Estimated by a model fitted to DFT

Formula	Theory	Remark	Ideal work of separation (W_sep) [J/m2]
NiSi(011)/V2O5(001)	surrogate r2SCAN+rVV10	this method failed a lab check: work of separation	1.4